Machine-learning estimates, not calculations

We ran estimated r2SCAN+rVV10 on I41/amd ZrSiO4(110) on P42/mnm MgTa2O6(100) and found that its work per unit area to separate the interface into two free surfaces is 2.4 J/m^2.
We ran estimated r2SCAN+rVV10 on ScPd$_{3}$(110)/cubic La$_{2}$O$_{3}$(110) (remark: this method failed a lab check: work of separation) and found that its work per unit area to separate the interface into two free surfaces is 2.1 J/m^2.
We ran estimated r2SCAN+rVV10 on hexagonal NbN(10-12)/CsBr(110) (remark: this method failed a lab check: work of separation) and found that its work per unit area to separate the interface into two free surfaces is 1 J/m^2.
When the interface between Ir(111) and corundum-structured Ga$_{2}$O$_{3}$(0001) is calculated with estimated r2SCAN+rVV10 (remark: this method failed a lab check: a work of adhesion's change between two substrates), the reversible work per unit area to separate the interface into two free surfaces is 1.2 J/m^2.
We ran estimated r2SCAN+rVV10 on MgB$_{2}$(0001)/Gd$_{2}$BiO$_{2}$(103) and found that its work per unit area to separate the interface into two free surfaces is 2.3 J/m^2.
When Ni$_{3}$Ge(100)/HfTe$_{2}$(0001) is calculated with estimated r2SCAN+rVV10, the work per unit area to separate the interface into two free surfaces is 1.7 J/m^2.
When NdZn(111)/Ta$_{3}$AlC$_{2}$(0001) is calculated with estimated r2SCAN+rVV10, the work per unit area to separate the interface into two free surfaces is 3.6 J/m^2.
When SrBiO$_{3}$(011)/CsCl(110) is calculated with estimated r2SCAN+rVV10, the work per unit area to separate the interface into two free surfaces is 0.4 J/m^2.
When I41/amd WB(001) on I41/amd ThSiO4(110) is calculated with estimated r2SCAN+rVV10 (remark: this method failed a lab check: work of separation), the work per unit area to separate the interface into two free surfaces is 1.1 J/m^2.
We ran estimated r2SCAN+rVV10 on MgAg(110)/CaTi$_{2}$O$_{4}$(010) and found that its work per unit area to separate the interface into two free surfaces is 1.7 J/m^2.
We ran estimated r2SCAN+rVV10 on Pm-3m Ni3Si(110) on I4/mcm CoSn2(101) and found that its work per unit area to separate the interface into two free surfaces is 3.2 J/m^2.
When Sm$_{2}$O$_{2}$Se(01-11)/AgLaOS(001) is calculated with estimated r2SCAN+rVV10, the work per unit area to separate the interface into two free surfaces is 0.8 J/m^2.
When HoMg(100)/Mg(0001) is calculated with estimated r2SCAN+rVV10, the work per unit area to separate the interface into two free surfaces is 1.6 J/m^2.
When As$_{2}$Te$_{3}$(001)/Sr$_{2}$SnS$_{4}$(010) is calculated with estimated r2SCAN+rVV10, the work per unit area to separate the interface into two free surfaces is 0.4 J/m^2.
We ran estimated r2SCAN+rVV10 on Ca(110)/Zr$_{5}$Te$_{4}$(100) and found that its work per unit area to separate the interface into two free surfaces is 1.1 J/m^2.
When Ir$_{2}$P(100)/YSi(111) is calculated with estimated r2SCAN+rVV10, the work per unit area to separate the interface into two free surfaces is 4.7 J/m^2.
We ran estimated r2SCAN+rVV10 on MnAl(001)/AuSn(10-11) and found that its work per unit area to separate the interface into two free surfaces is 2.7 J/m^2.
We ran estimated r2SCAN+rVV10 on Ba$_{3}$Nb$_{2}$O$_{8}$(0001)/PbSe(100) and found that its work per unit area to separate the interface into two free surfaces is 0.4 J/m^2.
When Au(001) on HfC(001) (rock salt structure) is calculated with estimated r2SCAN+rVV10 (remark: this method has passed no lab check, and failed one on pairs that react), the reversible work per unit area to separate the interface into two free surfaces is 2 J/m^2.
We ran estimated r2SCAN+rVV10 on Y$_{2}$C(10-14)/Ni$_{2}$Si(100) and found that its work per unit area to separate the interface into two free surfaces is 3.5 J/m^2.
We ran estimated r2SCAN+rVV10 on Mg(0001)/MnIr(101) and found that its work per unit area to separate the interface into two free surfaces is 2.8 J/m^2.
We ran estimated r2SCAN+rVV10 on I4/mmm WSi2(001) on Pnma Ni3B(001) and found that its work per unit area to separate the interface into two free surfaces is 4.7 J/m^2.
We ran estimated r2SCAN+rVV10 on Te(10-10)/SrS$_{2}$(100) and found that its work per unit area to separate the interface into two free surfaces is 0.4 J/m^2.
When Fm-3m TiC(100) on P63/mmc MoSe2(0001) is calculated with estimated r2SCAN+rVV10 (remark: this method failed a lab check: work of separation), the work per unit area to separate the interface into two free surfaces is 0.4 J/m^2.